Machine-learning estimates, not calculations

A Mn(Ge)-Mn(Ge) pair in rutile germanium dioxide (P42/mnm) was studied in ML-predicted HSE06, where its complex binding energy for (Mn(Ge)–Mn(Ge))^• formed from Mn(Ge)^× + Mn(Ge)^• (energy cost of separating the pair) equals 0.59 eV.
Within estimated HSE06, an Y(Si)-P(Si) pair in diamond cubic silicon (Fd-3m) (remark: shallow levels aren't counted) is found to have a (2+/+) level relative to the valence band maximum of 0.01 eV.
Within ML-HSE06, Mg on Ga's site next to Se on O's site in β-Ga2O3 (C2/m) (remark: shallow levels aren't counted) is found to have a (+/-) level relative to the valence band maximum of 1.97 eV.
Within surrogate HSE06, a Li(i)-S(Si) pair in zinc-blende SiGe (alloy in an ordered configuration) is found to have a complex binding energy for Fermi energy at the valence band edge (energy cost of separating the pair) of -0.61 eV.
Migration of the tellurium interstitial in α-quartz silica (net charge 0) was studied in surrogate r2SCAN, where its migration barrier equals 0.64 eV.
Within estimated HSE06, a Zr(Hf)-Cu(Hf) pair in orthorhombic hafnium oxide (Pca21) (remark: shallow levels aren't counted) is found to have a (2-/3-) level relative to the valence band maximum of 2.86 eV.
A N(i)-Sn(Ge) pair in diamond-cubic germanium (Fd-3m) was studied in ML-HSE06 (remark: shallow levels aren't counted), where its (0/-) level relative to the valence band maximum equals 0.67 eV.
Within ML-predicted HSE06, Be on Al's site next to Se on O's site in α-Al2O3 (R-3c) is found to have a complex binding energy for Fermi energy at mid-gap (energy cost of separating the pair) of 0.68 eV.
A pair made of potassium on the zinc site and a vacancy on the oxygen sublattice in zinc oxide (ZnO) was studied in ML-estimated HSE06, where its complex binding energy for neutral pair from neutral constituents (energy cost of separating the pair) equals 2.88 eV.
A Ta(Ga)-C(Ga) pair in α-gallium nitride was studied in surrogate HSE06, where its complex binding energy for (C(Ga)–Ta(Ga))^•• formed from C(Ga)^• + Ta(Ga)^• (energy cost of separating the pair) equals 0.29 eV.
Within ML-HSE06, In on C's site next to Sn on C's site in C (Fd-3m) (remark: shallow levels aren't counted) is found to have a (+/0) level relative to the valence band maximum of 3.01 eV.
Ni on Ce's site next to interstitial F in ceria (CeO2) (Fm-3m) was studied in ML-estimated HSE06, where its complex binding energy for (Ni(Ce)–F(i))^•• formed from Ni(Ce)^• + F(i)^• (energy cost of separating the pair) equals 0.51 eV.
Se on N's site next to Ta on Si's site in beta-Si3N4 (P63/m) was studied in ML-HSE06, where its complex binding energy for Fermi energy at mid-gap (energy cost of separating the pair) equals -0.45 eV.
A N(i)-Si(Zr) pair in monoclinic zirconia was studied in ML-HSE06 (remark: shallow levels aren't counted), where its (3+/2+) level relative to the valence band maximum equals 1.53 eV.
Within surrogate HSE06, Cu on Ga's site next to Lu on Ga's site in zinc-blende GaAs (F-43m) is found to have a complex binding energy for neutral pair from neutral constituents (energy cost of separating the pair) of 0.13 eV.
Ta migration by the interstitial mechanism in HfZrO4 (Pc) (ordered ferroelectric, charge +5) was studied in ML-r2SCAN, where its migration barrier equals 2.51 eV.